Rough figures, taken from calculations and perturbed at random

## monoclinic HfO2 (P21/c), Si on Hf's site next to Y on Hf's site
approximate HSE06 results
remark: some electrons of Si_Hf–Y_Hf(-3) may be the host's own; some electrons of Si_Hf(-2) may be the host's own
binding energy for Si_Hf(-2) + Y_Hf(-1) → Si_Hf–Y_Hf(-3): -0.2 eV

## cubic In2O3, Ga on In's site next to N on O's site
approximate HSE06 results
charge-neutral pair binding energy: -0.24 eV

## cubic Y2O3 (Ia-3), Ge_Y substitution next to an oxygen interstitial
approximate HSE06 results
remark: Ge_Y–O_i(-1) is lower with its parts further apart
fixed-charge binding energy (q = -1): -0.17 eV

## wurtzite AlN, Zr at an Al site paired with interstitial H
approximate HSE06 results
binding energy (positive if they attract) (Fermi level at the valence band's top): -0.63 eV

## zinc-blende AlAs, 1NN complex of the H_i defect with the As monovacancy
approximate HSE06 results
fixed-charge binding energy for v_As(+1) + H_i(-1) → v_As–H_i(0): 2.22 eV

## α-quartz SiO2, first-neighbour pair formed by Mg substituting for Si and one B atom in place of a host Si atom
approximate HSE06 results
remark: B_Si–Mg_Si(-3) may not be converged
pair binding energy for a Fermi level at the conduction band's bottom: -1.77 eV

## Ge-I, complex of Sb replacing a Ge atom and a Sb atom occupying a Ge site
approximate HSE06 results
neutral binding energy: -0.5 eV

## alpha-Al2O3 (R-3c), nearest-neighbor pair of a vacant Al site and Y replacing an Al atom
approximate HSE06 results
remark: Y_Al–v_Al can rearrange into a lower defect; v_Al can rearrange into a lower defect
binding energy (positive if they attract) (Y_Al(0) + v_Al(-3) → Y_Al–v_Al(-3)): 0.85 eV